Machine-learning estimates for known or invented materials (not simulated directly):

When Zr36Zn3Sn7Mo3 (P4/mmm) is calculated with ML-DFT-r2SCAN, the figure of merit ρ0λ is 20.8 ×10⁻¹⁶ Ω m². When ScRuRhB2 (F222) is calculated with ML-DFT-r2SCAN (remark: probably metallic, and in good metals electrons carry most of the heat), the amorphous limit of the lattice thermal conductivity is 1.33 W/(m·K). When RbScS2 (R-3m, rhombohedral) is calculated with ML-r2SCAN+rVV10 shifted to the HSE06 gap, the reciprocal dispersive power is 12.6. We ran ML-DFT-r2SCAN on TiMn6Pt (P-1, triclinic) and found that its C66 is 78.7 GPa. When PbFe3(SbO4)(SO4)(OH)6 (R3m, rhombohedral) is calculated with ML-r2SCAN+U and HSE06, the max. shear d coefficient is 7.4 pC/N. When Zr2Pt2GaBi (I-42d, tetragonal) is calculated with ML-DFT-r2SCAN, the c-axis hole mass mh,c is 1.51 m0. When Sr2Pt4Ge3Si (P-4m2, tetragonal) is calculated with ML-DFT-r2SCAN, the T_lum (film thickness 10 nm) is 36.8 %. We ran ML-DFT-r2SCAN on La2RhAuGe4 (Amm2, orthorhombic) and found that its volume per atom is 21.4 Å^3/atom. When Ba2CaSe3 (Immm, orthorhombic) is calculated with ML-r2SCAN+rVV10 shifted to the HSE06 gap, the estimated absorption onset relative to the band gap is 0.338 eV. We ran ML-r2SCAN+rVV10 on SrCd4SiPtS9 (P1, triclinic) and found that its energy separation between the two highest valence bands is 0.178 eV. When Cs3CaCd2Cl9 (P-3m1, trigonal) is calculated with ML-r2SCAN+SOC, the r2SCAN+SOC band gap is 3.73 eV. We ran ML-r2SCAN+rVV10 on Ga16Ni2Te3S (P4/mmm, tetragonal) and found that its net spin moment is 0.000 μB per atom. When Sc4MgNi5 (P4/mmm, tetragonal) is calculated with ML-DFT-r2SCAN, the interband contribution to ε2 at 2 eV is 7.6. We ran ML-DFT-r2SCAN on Mg3IrAl3Ni2 (P-62m) and found that its interband contribution to ε2 at 0.5 eV is 80. When Th3Ir2Ga2 (Immm) is calculated with ML-DFT-r2SCAN, the resistivity × MFP, worst axis is 27.1 ×10⁻¹⁶ Ω m². We ran ML-DFT-r2SCAN on RhAu2La3 (R3m, rhombohedral) and found that its atomisation energy per atom is 4.90 eV atom⁻¹.